Within ML-HSE06 hybrid DFT, Li on Zn's site in ZnGa2SiAs4 (I-42m) (remark: further charges may be stable) is found to have an E(+1/0) - E_VBM of 0.01 eV.
Within ML-r2SCAN meta-GGA, a (101) slab of Sn2Sc2Mg2Ge10O29 (C2/m, no. 12) is found to have a γ_surf of 1.18 J m⁻².
Within ML-HSE06 hybrid DFT, U2Ce2Sr2CsIO16 (R3, no. 146) is found to have a predicted energy band gap of 3.26 eV.
PHF4 (Cmcm, no. 63) was studied in ML-r2SCAN+rVV10, where its formation energy from the elements equals -2.31 eV per atom.
Ge0.5Sb0.26S0.24 glass was studied in ML-r2SCAN with HSE06's shift (remark: a learned potential made the glass; this method failed a lab check), where its predicted optical band gap E_g from the Tauc plot equals 0.34 eV.
NpRb3F6 (P21/c, no. 14) was studied in ML-r2SCAN meta-GGA, where its static k value equals 8.1.
Within ML-r2SCAN meta-GGA, SnAg14Mg (P4/mmm, no. 123) is found to have an ω_p of 6.70 eV.
ordered Sn0.5Ge0.5 (Pmma, no. 51) was studied in ML-r2SCAN meta-GGA, where its formation energy from the elements equals 0.04 eV per atom.
Within an ML model of the study of adsorption in HSE06 (starting from r2SCAN's structures), a (31-2) slab of Rh4Zr3Ca2 (C2/m, no. 12) is found to have a hybrid-DFT (HSE06) adsorption energy for *O of -2.41 eV.
Mn4MgS6 (P-1, no. 2) was studied in ML-r2SCAN meta-GGA, where its formation energy from the elements equals -1.09 eV per atom.
GeMg7Cd4Mn4S16 (I-4, no. 82) was studied in ML-evGW0, where its predicted energy band gap equals 2.28 eV.
Within ML-r2SCAN meta-GGA, crystalline ScTa on amorphous ZrO2 (remark: a learned potential made the glass; this method failed a lab check) is found to have an eWF of 3.55 eV.